Machine-learning estimates, not calculations

ML-predicted HSE06 gives the nearest-neighbour pair of a single Be vacancy and S at a site normally held by O in wurtzite BeO a pair binding energy (S_O(+2) + v_Be(+1) → S_O–v_Be(+3)) of 4.78 eV.
ML-estimated HSE06 predicts that the Sc_Hf-Fe_i pair in ferroelectric orthorhombic HfO2 has an energy lowering upon pairing, Sc_Hf(-1) + Fe_i(0) → Sc_Hf–Fe_i(-1) of 0.19 eV.
surrogate HSE06 predicts that the C_Te-H_i pair in zinc-blende ZnTe has a binding energy with pair and constituents neutral of 3.65 eV.
ML-HSE06 predicts that Y occupying one In site with one S atom in place of a host O atom as its nearest neighbour in bixbyite In2O3 has a complex binding energy for total charge +4 of 0.12 eV.
surrogate HSE06 predicts that a complex of an indium atom occupying a silicon site and a Sc_Si substitution in diamond cubic Si has a binding energy of the complex formed via In_Si(0) + Sc_Si(+1) → In_Si–Sc_Si(+1) of 1.47 eV.
ML-estimated HSE06 gives magnesium replacing an aluminum atom next to sulfur on the oxygen site in α-Al2O3 (R-3c) a stabilization energy of the pair in Mg_Al(0) + S_O(+3) → Mg_Al–S_O(+3) of 2.51 eV.
ML-HSE06 gives Al on B's site next to interstitial H in cubic BAs (F-43m) an energy released by the reaction Al_B(0) + H_i(0) → Al_B–H_i(0) of 0.12 eV.
ML-estimated HSE06 gives Ge on La's site next to Mo on La's site in hexagonal La2O3 (P-3m1) a binding energy (positive if they attract) (Ge_La(-3) + Mo_La(-3) → Ge_La–Mo_La(-6)) of -0.29 eV.
ML-estimated HSE06 predicts that a vacancy of C next to interstitial Cl in 4H-SiC has a binding energy (positive if they attract) (Fermi level at mid-gap) of 2.82 eV.
estimated HSE06 predicts that the Cr_i defect and Bi on the Ge sublattice side by side in SiGe, ordered as zinc blende (the real alloy is random) has a binding energy when E_F lies at mid-gap of -0.06 eV.
ML-predicted HSE06 predicts that one Ti atom in place of a host Ga atom as a nearest neighbour of substitutional S on the N site in wurtzite GaN has a binding energy (attraction positive) for S_N(+1) + Ti_Ga(0) → S_N–Ti_Ga(+1) of 0.29 eV.
surrogate HSE06 gives the 1NN complex of the F interstitial with a vacancy left by a missing As atom in In0.5Ga0.5As, with In and Ga in alternate (001) planes (the real alloy is mostly random) a neutral complex dissociation energy of 1.86 eV.
estimated HSE06 predicts that a vacancy of O next to interstitial Ni in bixbyite Y2O3 has a binding energy (positive if they attract) (v_O(+2) + Ni_i(+2) → v_O–Ni_i(+4)) of -1.14 eV.
ML-predicted HSE06 gives a complex of a Nb atom occupying a Zn site and Re at a Zn site in zinc-blende ZnS a binding energy associated with Nb_Zn(+1) + Re_Zn(0) → Nb_Zn–Re_Zn(+1) of 0.32 eV.
ML-HSE06 predicts that substitutional magnesium on the zirconium sublattice next to an extra, interstitial iron atom in baddeleyite (ZrO2) has a binding energy (positive if they attract) (Mg_Zr(-2) + Fe_i(+1) → Mg_Zr–Fe_i(-1)) of 1.05 eV.
ML-estimated HSE06 predicts that a vacant phosphorus site beside carbon replacing an indium atom in zinc-blende InP (F-43m) has a pair binding energy at total charge 0 of 1.2 eV.
ML-estimated HSE06 gives a complex of Ge replacing a Ga atom and Zn replacing a Ga atom in zinc-blende GaAs (F-43m) a complex binding energy with E_F at the valence band's top of 0.29 eV.
surrogate HSE06 gives interstitial Na beside interstitial Fe in α-quartz SiO2 a complex binding energy with E_F at mid-gap of -0.28 eV.
surrogate HSE06 predicts that Al on W's site next to Cl on S's site in tungstenite (WS2) (P63/mmc) has a binding energy (positive if they attract) (between neutral defects) of 2.24 eV.
ML-HSE06 gives the Ge_Mo-Se_S complex in bulk 2H-MoS2 a charge-neutral pair binding energy of -0.05 eV.
ML-estimated HSE06 predicts that the Fe_Mg-Sn_Mg complex in MgO (Fm-3m) has a binding energy with the Fermi level at the valence band's top of -1.35 eV.
ML-HSE06 gives a single Sn atom replacing Si directly beside one Al atom in place of a host Si atom in β-Si3N4 a reaction energy gain for Al_Si(0) + Sn_Si(0) → Al_Si–Sn_Si(0) of 0 eV.
ML-HSE06 predicts that the Ge_Si-Sc_Hf pair in hafnon, HfSiO4 has a complex binding energy, Ge_Si(0) + Sc_Hf(0) → Ge_Si–Sc_Hf(0) of 0.21 eV.
estimated HSE06 gives tellurium replacing an oxygen atom beside a Sr_Ge substitution in rutile GeO2 a E_B (neutral) of 2.72 eV.
ML-predicted HSE06 gives I occupying one O site immediately neighbouring a single S atom replacing O in anatase TiO2 (I41/amd) an equilibrium binding energy at the host's own trapped hole's level of -3.75 eV.
ML-predicted HSE06 gives a complex of a single Cu atom replacing La and Hf on the Al sublattice at nearest-neighbour separation in rhombohedral LaAlO3 (R-3c) a binding energy (positive if they attract) (between neutral defects) of 4.98 eV.
estimated HSE06 predicts that the nearest-neighbour pair of P on the Si sublattice and Ta substituting for Si in orthorhombic Si2N2O has a binding energy (positive if they attract) (Fermi level at mid-gap) of -0.38 eV.
ML-HSE06 gives one Sr atom in place of a host Zn atom paired with Hf substituting for Zn at nearest-neighbour distance in wurtzite ZnO (P63mc) a stabilization energy of the pair in Hf_Zn(+2) + Sr_Zn(0) → Hf_Zn–Sr_Zn(+2) of 0.1 eV.
ML-HSE06 predicts that the H_i-K_i complex in zircon, ZrSiO4 has a reaction energy gain for H_i(-1) + K_i(-1) → H_i–K_i(-2) of 0.04 eV.
surrogate HSE06 predicts that one Y atom in place of a host Sn atom and an interstitial Cr atom side by side in litharge-type SnO has a stabilization energy of the pair in Y_Sn(+1) + Cr_i(+1) → Y_Sn–Cr_i(+2) of -0.05 eV.
ML-predicted HSE06 gives one N atom in place of a host O atom next to As at a site normally held by Sc in bixbyite Sc2O3 a binding energy for E_F pinned at the conduction band's bottom of -0.13 eV.
ML-predicted HSE06 predicts that a complex of Ti substituting for Zr and the In-on-Hf substitution at nearest-neighbour separation in HfZrO4 (Pc) (an ordered alloy) has a binding energy of the -2 complex of -0.07 eV.